Surrogate-model predictions

With ML-estimated r²SCAN+rVV10, we obtain for P21/m Ir4Si5(10-1) on Cmcm Nb2B3(010) a work of separation of 3.81 J/m².
With ML-estimated r²SCAN+rVV10, we obtain for orthorhombic NiSi(111) on a cubic AlAs(110) substrate (remark: this method failed a lab check: work of separation) a work of separation of 1.77 J/m².
Calculations on Fm-3m Co2MnGa(111) on Cmcm Y3Ge4(001) with ML-estimated r²SCAN+rVV10 yield a work of separation of 3.37 J/m².
Calculations on cubic DyH$_2$(111) on a cubic CoGa(111) substrate with ML-estimated r²SCAN+rVV10 yield a work of separation of 2.89 J/m².
Calculations on Fm-3m NaF(100) on Fmmm Cs2P3(001) with ML-estimated r²SCAN+rVV10 yield a work of separation of 0.16 J/m².
Calculations on P-3m1 Ag2F(01-11) on I-42d MgSiAs2(101) with ML-estimated r²SCAN+rVV10 (remark: this method failed a lab check: work of separation) yield a work of separation of 1.59 J/m².
Calculations on Pm-3m CuAu3(111) on P42/mnm ZnF2(101) with ML-estimated r²SCAN+rVV10 (remark: this method failed a lab check: work of separation) yield a work of separation of 0.67 J/m².
With ML-estimated r²SCAN+rVV10, we obtain for L12 NbRh$_3$(111) on a rhombohedral Sr$_3$P$_2$O$_8$(0001) substrate (remark: this method failed a lab check: work of separation) a work of separation of 0.94 J/m².
With ML-estimated r²SCAN+rVV10, we obtain for aragonite-type NdBO$_3$(011) on a tetragonal MnF$_2$(101) substrate a work of separation of 1.02 J/m².
With ML-estimated r²SCAN+rVV10, we obtain for cubic CsAu(110) on an orthorhombic BaPbO$_3$(001) substrate a work of separation of 0.94 J/m².
With ML-estimated r²SCAN+rVV10, we obtain for tetragonal NbPd$_3$(112) on a tetragonal Ta$_5$Si$_3$(101) substrate a work of separation of 4.2 J/m².
Calculations on hexagonal Mg(10$\bar{1}$1) on a B2 TiTc(111) substrate with ML-estimated r²SCAN+rVV10 yield a work of separation of 2.62 J/m².
With ML-estimated r²SCAN+rVV10, we obtain for FeB-type ZrGe(010) on a cubic Ge(100) substrate (remark: this method failed a lab check: work of separation) a work of separation of 1.97 J/m².
With ML-estimated r²SCAN+rVV10, we obtain for Fm-3m NaCl(100) on I4mm Pb2ZrTiO6(100) [perovskite (110)] a work of separation of 0.62 J/m².
Calculations on orthorhombic Zr$_2$Se(100) on a tetragonal BaO$_2$(001) substrate with ML-estimated r²SCAN+rVV10 (remark: this method failed a lab check: work of separation) yield a work of separation of 2.23 J/m².
With ML-estimated r²SCAN+rVV10, we obtain for Sr(111) on a TiSi(210) substrate (remark: this method has passed no lab check, and failed one on pairs that react) a work of separation of 1.66 J/m².
With ML-estimated r²SCAN+rVV10, we obtain for cubic HfRu(111) on a trigonal MgBe$_2$N$_2$(0001) substrate (remark: this method failed a lab check: work of separation) a work of separation of 1.71 J/m².
With ML-estimated r²SCAN+rVV10, we obtain for Pd(001) on a KTaO$_3$(110) substrate (remark: this method failed a lab check: a work of adhesion's change between two substrates) a work of separation of 1.05 J/m².
With ML-estimated r²SCAN+rVV10, we obtain for fcc Au(111) on a cubic SrMnO$_3$(111) substrate (remark: this method failed a lab check: work of separation) a work of separation of 1.11 J/m².
Calculations on I4/mcm TiSb2(112) on Fm-3m Pd(100) with ML-estimated r²SCAN+rVV10 yield a work of separation of 3.4 J/m².
Calculations on bcc K(110) on a trigonal CaMg$_2$N$_2$(10$\bar{1}$1) substrate with ML-estimated r²SCAN+rVV10 (remark: this method failed a lab check: work of separation) yield a work of separation of 0.31 J/m².
With ML-estimated r²SCAN+rVV10, we obtain for trigonal La$_2$O$_2$S(0001) on a rock-salt LiI(111) substrate a work of separation of 0.95 J/m².
With ML-estimated r²SCAN+rVV10, we obtain for monoclinic Nb$_6$C$_5$(11$\bar{1}$) on a hexagonal NbN(10$\bar{1}$1) substrate a work of separation of 3.29 J/m².
With ML-estimated r²SCAN+rVV10, we obtain for hexagonal Sc$_5$Si$_3$(0001) on a TiSi2-type RuAl$_2$(001) substrate (remark: this method failed a lab check: work of separation) a work of separation of 2.78 J/m².
With ML-estimated r²SCAN+rVV10, we obtain for V(110) on a HfN(001) substrate (remark: this method has passed no lab check, and failed one on pairs that react) a work of separation of 3.63 J/m².
With ML-estimated r²SCAN+rVV10, we obtain for Mo(110) on a Zr-terminated SrZrO$_3$(101) substrate (remark: this method failed a lab check: a work of adhesion's change between two substrates) a work of separation of 1.73 J/m².
Calculations on Fd-3m HfMo2(100) on P-3m1 SiTe2(01-11) with ML-estimated r²SCAN+rVV10 yield a work of separation of 3.69 J/m².
Calculations on cubic NdB$_6$(111) on an orthorhombic RuP$_2$(001) substrate with ML-estimated r²SCAN+rVV10 (remark: this method failed a lab check: work of separation) yield a work of separation of 2.18 J/m².
With ML-estimated r²SCAN+rVV10, we obtain for cubic TbHg(111) on a tetragonal CoPt(100) substrate a work of separation of 4.03 J/m².
Calculations on tetragonal MgSiAs$_2$(100) on an orthorhombic KCuO$_2$(110) substrate with ML-estimated r²SCAN+rVV10 yield a work of separation of 1.75 J/m².
With ML-estimated r²SCAN+rVV10, we obtain for Cu3Au-type PaIr$_3$(110) on a rhombohedral MoB$_2$(10$\bar{1}$4) substrate a work of separation of 4.14 J/m².
Calculations on orthorhombic Ca$_2$Sn(100) on a cubic PbSe(100) substrate with ML-estimated r²SCAN+rVV10 yield a work of separation of 1.02 J/m².